Values estimated by a neural network for materials that may not exist (not simulated directly):

[ML-r²SCAN] TaNb5Pt2 in P-4m2, #115: cV(298 K) = 0.183 kJ/(kg K)
[ML-r²SCAN+rVV10] cubic Y2Ti2O7(100) with a hexagonal AlN(10-10) overlayer: interface dipole = 0.25 eV
[ML-r²SCAN] ScNi2Ga in P63/mmc, #194: stiffness coefficient c13 = 90 GPa
[ML-r²SCAN+rVV10 shifted to the HSE06 gap] KPu4Cd6Ag2Bi3Cl24 in I-4m2, #119: theoretical maximum power conversion efficiency of a 0.5 μm thick solar cell from direct absorption = 12.6 %